Machine-learning estimates, not calculations

According to ML-r2SCAN+rVV10, a film of HoS(100) (Fm-3m) on Lu2Si2O7(110) (C2/m) (remark: this method failed a lab check: work of separation) has an ideal work of separation of 1.16 J m⁻².
According to ML-r2SCAN+rVV10, a film of Sn(100) (I41/amd) on BaSb2O6(11-20) (P-31m) (remark: this method failed a lab check: work of separation) has an ideal work of separation of 1.16 J m⁻².
At the ML-r2SCAN+rVV10 level, Pb(001) bonded to YB2(10−11) (remark: this method has passed no lab check, and failed one on pairs that react) shows an ideal work of separation of 1.43 J m⁻².
At the ML-r2SCAN+rVV10 level, Be(0001) bonded to MoSi2(101) (remark: this method has passed no lab check, and failed one on pairs that react) shows an ideal work of separation of 2.91 J m⁻².
At the ML-r2SCAN+rVV10 level, a film of GaF3(01-12) (R-3c) on LaAlO3(0001) (R-3c) shows an ideal work of separation of 1.27 J m⁻².
At the ML-r2SCAN+rVV10 level, a film of RuAl(110) (Pm-3m) on RuIn3(101) (P42/mnm) (remark: this method failed a lab check: work of separation) shows an ideal work of separation of 2.79 J m⁻².
At the ML-r2SCAN+rVV10 level, R-3m MoB2(10-14) on Pnma TiB(101) shows an ideal work of separation of 5.69 J m⁻².
At the ML-r2SCAN+rVV10 level, a film of Ca(110) (Fm-3m) on MoS2(0001) (R3m) (remark: this method failed a lab check: work of separation) shows an ideal work of separation of 1.22 J m⁻².
According to ML-r2SCAN+rVV10, a film of SrMg(110) (Pm-3m) on Lu(10-11) (P63/mmc) has an ideal work of separation of 1.54 J m⁻².
At the ML-r2SCAN+rVV10 level, a film of YF3(010) (Pnma) on CsH(100) (Fm-3m) shows an ideal work of separation of 0.28 J m⁻².
At the ML-r2SCAN+rVV10 level, Fm-3m ZrB12(110) on R3m GeTe(11-20) (remark: this method failed a lab check: work of separation) shows an ideal work of separation of 1.58 J m⁻².
According to ML-r2SCAN+rVV10, a film of Ti5Al2C3(0001) (R-3m) on Cu2CdSiTe4(103) (I-42m) (remark: this method failed a lab check: work of separation) has an ideal work of separation of 2.83 J m⁻².
At the ML-r2SCAN+rVV10 level, a film of Ru(0001) (P63/mmc) on Ba2MgWO6(100) (Fm-3m) (remark: this method failed a lab check: work of separation) shows an ideal work of separation of 1.63 J m⁻².
At the ML-r2SCAN+rVV10 level, a film of Ru(10-10) (P63/mmc) on BaZnO2(10-10) (P3121) (remark: this method failed a lab check: work of separation) shows an ideal work of separation of 2.22 J m⁻².
At the ML-r2SCAN+rVV10 level, a film of CaGeN2(001) (I-42d) on Ag2ZnSnS4(001) (I-42m) shows an ideal work of separation of 1.2 J m⁻².
At the ML-r2SCAN+rVV10 level, a film of TiO(20-1) (C2/m) on Bi2Te3(0001) (R-3m) (remark: this method failed a lab check: work of separation) shows an ideal work of separation of 1.29 J m⁻².
According to ML-r2SCAN+rVV10, a film of Co2MnGa(110) (Fm-3m) on LaPt2(110) (Fd-3m) has an ideal work of separation of 3.27 J m⁻².
At the ML-r2SCAN+rVV10 level, a film of Co(110) (Fm-3m) on Nb5Si3(100) (I4/mcm) shows an ideal work of separation of 4.63 J m⁻².
According to ML-r2SCAN+rVV10, a film of AuZn(110) (Pm-3m) on PdSi(101) (Pnma) has an ideal work of separation of 2.33 J m⁻².
At the ML-r2SCAN+rVV10 level, a film of PtGe2(110) (Pnnm) on TaN(10-11) (P-6m2) shows an ideal work of separation of 3.11 J m⁻².
According to ML-r2SCAN+rVV10, Fm-3m ThN(111) on Pnma Ru4Si3(001) has an ideal work of separation of 3.93 J m⁻².
According to ML-r2SCAN+rVV10, a film of Pd2Si(11-21) (P-62m) on CoGe(100) (C2/m) has an ideal work of separation of 2.83 J m⁻².
At the ML-r2SCAN+rVV10 level, Pm-3m ScRh3(111) on R3m MoS2(0001) (remark: this method failed a lab check: work of separation) shows an ideal work of separation of 1.95 J m⁻².
According to ML-r2SCAN+rVV10, I-42d CuGaS2(101) on Pnma CaSnO3(001) has an ideal work of separation of 1.32 J m⁻².